the BaZrO3/Ba0.5Pb0.5SnO3 interface on a (001) BaZrO3 substrate was studied in an ML model of a dielectric-dependent hybrid with spin–orbit coupling (remark: this method failed a lab check), where its electron barrier from the first layer into the second equals -2.30 eV.

Within an ML model of a dielectric-dependent hybrid with spin–orbit coupling, the BiGaO3/KNbO3 interface on a (001) AgNbO3 substrate (remark: this method failed a lab check) is found to have an electron barrier from the first layer into the second of -1.00 eV.

Within an ML model of a dielectric-dependent hybrid with spin–orbit coupling, the β-Al0.25Ga1.75O3/β-Al0.25In0.5Ga1.25O3 interface on a (010) β-Al0.5Ga1.5O3 substrate (remark: this method failed a lab check) is found to have an electron barrier from the first layer into the second of -0.62 eV.

the K0.5Na0.5TaO3/Ba0.5Sr0.5ZrO3 interface on a (001) SrZrO3 substrate was studied in an ML model of a dielectric-dependent hybrid with spin–orbit coupling (remark: this method failed a lab check), where its electron barrier from the first layer into the second equals 1.49 eV.

the β-Al0.75In0.5Ga0.75O3/β-Al1.5In0.25Ga0.25O3 interface on a (001) β-Al0.5In0.5GaO3 substrate was studied in an ML model of a dielectric-dependent hybrid with spin–orbit coupling (remark: this method failed a lab check), where its electron barrier from the first layer into the second equals 0.69 eV.

Within an ML model of a dielectric-dependent hybrid with spin–orbit coupling, the BiAl0.75Sc0.25O3/Ba0.5Ca0.5TiO3 interface on a (001) NdGaO3 substrate (remark: this method failed a lab check) is found to have an electron barrier from the first layer into the second of -0.40 eV.

Within an ML model of a dielectric-dependent hybrid with spin–orbit coupling, the NaSbO3/SrZr0.75Ti0.25O3 interface on a (001) NdGaO3 substrate (remark: this method failed a lab check) is found to have an electron barrier from the first layer into the second of 2.03 eV.

the PbHf0.25Sn0.75O3/La0.5Bi0.5Sc0.5Lu0.5O3 interface on a (001) La0.5Bi0.5Sc0.5Lu0.5O3 substrate was studied in an ML model of a dielectric-dependent hybrid with spin–orbit coupling (remark: this method failed a lab check), where its electron barrier from the first layer into the second equals 0.77 eV.